We used a machine-learned model to estimate what the named method would give for every value below; these are not calculations or measurements. Some random noise has been added.

Going by estimated r²SCAN+rVV10, the relaxed work of separation (impurity left on the energetically preferred surface) for the Pb(111)/CrB-structured NbB(010) interface with 1.1e15 zirconium atoms per square centimetre (remark: this method has passed no lab check, and failed one on pairs that react) should be 2.9 J/m^2.
Method: estimated HSE06; property: binding energy for neutral defects (energy released on pairing); structure: a vacancy of Si next to C on Hf's site in HfSiO4 (I41/amd); value: 3.56 eV.
For a vacancy of Zn next to interstitial Nb in zinc-blende ZnSe (F-43m), the E_bind for neutral defects (energy released on pairing) expected from estimated HSE06 is 5.09 eV.
Going by estimated r²SCAN+rVV10, the separation energy per unit area (after relaxation, impurity kept on the side that minimizes the energy) for the La(111)/B-terminated CuAl2-structured Ta<sub>2</sub>B(001) junction incorporating sulfur at 2.50 monolayer coverage (remark: this method has passed no lab check, and failed one on pairs that react) should be 1.22 J/m^2.
Within the estimated r²SCAN+rVV10 approximation, the impurity-modified work of separation for W(110) in contact with Si-terminated 312 MAX-structured Ti<sub>3</sub>SiC<sub>2</sub>(0001) across an interface containing fluorine at 3/4 monolayer coverage (remark: this method has passed no lab check, and failed one on pairs that react) takes the value about 1.34 J/m^2.
Estimated HSE06 predicts the pair binding energy (energy released on pairing) for neutral defects for Be on Al's site next to Mg on Al's site in zinc-blende AlAs (F-43m) to be 0.4 eV.
In the case of the vacancy-dopant cluster BiSe3V in diamond cubic Si (Fd-3m), the total binding energy (neutral cluster relative to all its separate neutral parts, positive if bound) from estimated HSE06 is 9.5 eV.
For the relaxed work of adhesion for Rh(111) deposited over 9.8e14 fluorine atoms per square centimetre on lithium niobate-structured LiNbO<sub>3</sub>(11-20) (remark: this method failed a lab check: a work of adhesion's change between two substrates), the estimated r²SCAN+rVV10 value is 1.4 J/m^2.
With the estimated HSE06 functional, the binding energy (positive if they attract) (between neutral defects) for the vacancy–Ge complex (V(Zr)–Ge(Zr)) in HfO₄Zr (Pc, No. 7, ordered arrangement of the alloy atoms) works out to about 0.10 eV.
